Calculated results with some random noise added

monoclinic HfO2 (P21/c), Ti on Hf's site next to Y on Hf's site
functional: approximate HSE06 hybrid DFT
ε(2-/3-) − Ev: 5.58 eV

h-BN (P63/mmc), O on N's site next to a vacancy of N
functional: approximate HSE06 hybrid DFT
remark: O_N–v_N(+1) has rearranged away from the named sites; O_N–v_N can rearrange into a lower defect
ε(2+/1+) − Ev: 1.76 eV

β-Ga2O3 (C2/m), C on O's site next to Zn on Ga's site
functional: approximate HSE06 hybrid DFT
remark: the host may rearrange around C_O–Zn_Ga(+5); C_O–Zn_Ga(+5) may not be converged
ε(5+/3+) − Ev: 1.6 eV

Si, arsenic-silicon pair (As_{Si}–Si_{i})
functional: approximate HSE06 hybrid DFT
remark: As_Si–Si_i(0) has rearranged away from the named sites
ε(1+/0) − Ev: 0.13 eV

alpha-quartz SiO2 (No. 154), germanium-magnesium pair (GeSi–MgSi)
functional: approximate HSE06 hybrid DFT
remark: the host may rearrange around Ge_Si–Mg_Si(+1)
ε(1+/0) − Ev: 1.43 eV

beta-Si3N4 (No. 176), interstitial oxygen atom (O_{i})
functional: approximate HSE06 hybrid DFT
remark: the host may rearrange around O_i(-2)
ε(0/2-) − Ev: 3.05 eV

ordered Hf0.5Zr0.5O2 (No. 7), carbon-yttrium pair (CO–YHf), an ordered alloy
functional: approximate HSE06 hybrid DFT
ε(1-/2-) − Ev: 3.3 eV

GaAs, carbon-gallium pair (CAs–GaAs)
functional: approximate HSE06 hybrid DFT
ε(2-/3-) − Ev: 0.6 eV

α-Al2O3 (No. 167), chlorine-zirconium pair (ClO–ZrAl)
functional: approximate HSE06 hybrid DFT
remark: Cl_O–Zr_Al(-1) has rearranged away from the named sites; the host may rearrange around Cl_O–Zr_Al(-1); Cl_O–Zr_Al(-2) has rearranged away from the named sites; the host may rearrange around Cl_O–Zr_Al(-2)
ε(1-/2-) − Ev: 7.69 eV

wurtzite ZnO (P63mc), Sn on Zn's site next to Sn on Zn's site
functional: approximate HSE06 hybrid DFT
remark: Sn_Zn–Sn_Zn(+4) may not be converged
ε(4+/2+) − Ev: 1.76 eV

rutile TiO2, gallium-niobium pair (GaTi–NbTi)
functional: approximate HSE06 hybrid DFT
remark: sensitive to the host's soft mode
ε(0/1-) − Ev: 3.26 eV

monoclinic ZrO2 (P21/c), Ga on Zr's site
functional: approximate HSE06 hybrid DFT
ε(0/1-) − Ev: 0.2 eV